Within ML-r2SCAN+rVV10 with HSE06 band edges, a Sr₃BiN(100)/LiBr(100) junction is found to have a valence-band edge of Sr₃BiN above that of LiBr of 4.02 eV. triclinic AgZn₃(H₂AsO₃)₈·4H₂O (P1, #1) was studied in ML-r2SCAN+rVV10, where its predicted band-gap energy equals 1.12 eV. non-crystalline Ge₀.₅₈S₀.₁₇Sb₀.₁₃Se₀.₁₂ was studied in ML-r2SCAN+rVV10 (remark: a learned potential made the glass), where its density (d) equals 4.81 g/cm3. The dilute limit of Mg doping in fcc rhodium was studied in ML-r2SCAN, where its heat of solution ΔH_sol from the pure element equals -0.83 eV. Within an ML model of a dielectric-dependent hybrid+SOC, the Ca₀.₅Ba₀.₅GeO₃/AgTaO₃ heterojunction grown on CaZr₀.₅Ge₀.₅O₃(001) (remark: this method failed a lab check) is found to have a valence-band edge of Ba₀.₅Ca₀.₅GeO₃ above that of AgTaO₃ of -0.65 eV. Within ML-r2SCAN+U, orthorhombic Tl₃Cd₂Fe₃AgF₁₈ (F222, #22) is found to have a ΔH_f of -2.38 eV atom⁻¹. Within ML-r2SCAN, orthorhombic AuZnGa₄ (P222, #16) is found to have a plasma energy of 5.78 eV. non-crystalline Si₀.₄₂Ge₀.₃₈Te₀.₂ was studied in ML-r2SCAN with HSE06's shift (remark: a learned potential made the glass; this method failed a lab check), where its predicted optical band gap (Tauc) equals 0.68 eV.